Machine-learning estimates, not calculations

| crystal | symmetry | case | theory | binding energy (positive if they attract) (between neutral defects) [eV] |
|---|---|---|---|---|
| monoclinic hafnium oxide | P2_1/c, no. 14 | In(Hf)-Be(i) pair | ML-HSE | 3.81 |